Properties predicted by machine learning (not simulated directly):

Task: estimate the ML-r2SCAN+rVV10 result for the 1L-Sb2Te3/Ta(110) interface.
Answer: rigid work of separation 4.02 J/m²

Q: What does ML-r2SCAN+rVV10 give for the 1L-GeSe/Td-MoTe2 interface?
A: The rigid work of separation is 0.34 J/m².

Q: What does ML-r2SCAN+rVV10 give for the 1L-PdSe2/Co(10-10) interface?
A: The rigid work of separation is 3.57 J/m².

Q: What does ML-r2SCAN+rVV10 give for the 1L-Bi2Te3/Zn(0001) interface?
A: The rigid work of separation is 0.45 J/m².

Task: estimate the ML-r2SCAN+rVV10 result for monolayer α-In2Se3 (tetrahedral In down) on RuO2(110).
Answer: rigid work of separation 0.40 J/m²

Q: What does ML-r2SCAN+rVV10 give for the 1L-Bi2Se3/Hf(0001) interface?
A: The rigid work of separation is 5.18 J/m².

Q: What does ML-r2SCAN+rVV10 give for the 1L-GaTe/Y(0001) interface?
A: The rigid work of separation is 3.02 J/m².

Task: estimate the ML-r2SCAN+rVV10 result for the 1L-BiOI/TaS2 interface.
Answer: rigid work of separation 0.25 J/m²

Task: estimate the ML-r2SCAN+rVV10 result for the 1L-BiOI/VTe2 interface.
Answer: rigid work of separation 0.23 J/m²

Task: estimate the ML-r2SCAN+rVV10 result for the 1L-WSSe (S side down)/Y(0001) interface.
Answer: rigid work of separation 2.24 J/m²

Task: estimate the ML-r2SCAN+rVV10 result for monolayer ZrS2 on HfN(100).
Answer: rigid work of separation 2.18 J/m²

Q: What does ML-r2SCAN+rVV10 give for the 1L-α-In2Se3 (octahedral In down)/Nb(100) interface?
A: The rigid work of separation is 6.03 J/m².

Task: estimate the ML-r2SCAN+rVV10 result for the 1L-SnO/W(100) interface.
Answer: rigid work of separation 2.70 J/m²

Q: What does ML-r2SCAN+rVV10 give for the 1L-TiS3/Ni(100) interface?
A: The rigid work of separation is 3.44 J/m².

Q: What does ML-r2SCAN+rVV10 give for the 1L-antimonene/NiSi2(111) interface?
A: The rigid work of separation is 0.79 J/m².

Task: estimate the ML-r2SCAN+rVV10 result for monolayer SnO on Re(10-10).
Answer: rigid work of separation 1.93 J/m²

Q: What does ML-r2SCAN+rVV10 give for the 1L-ZrSe3/NiSi2(111) interface?
A: The rigid work of separation is 0.99 J/m².

Q: What does ML-r2SCAN+rVV10 give for the 1L-HfS2/Rh(111) interface?
A: The rigid work of separation is 1.64 J/m².

Q: What does ML-r2SCAN+rVV10 give for the 1L-MoTe2/Pd(111) interface?
A: The rigid work of separation is 1.59 J/m².

Task: estimate the ML-r2SCAN+rVV10 result for the 1L-arsenene/Cr(100) interface.
Answer: rigid work of separation 4.87 J/m²

Task: estimate the ML-r2SCAN+rVV10 result for the 1L-PtSe2/TaC(100) interface.
Answer: rigid work of separation 1.10 J/m²

Q: What does ML-r2SCAN+rVV10 give for monolayer PdS2 on ZrSiS?
A: The rigid work of separation is 0.29 J/m².

Task: estimate the ML-r2SCAN+rVV10 result for the 1L-GeS/Sb(01-12) interface.
Answer: rigid work of separation 0.40 J/m²

Q: What does ML-r2SCAN+rVV10 give for monolayer h-BN on RuO2(110)?
A: The rigid work of separation is 0.42 J/m².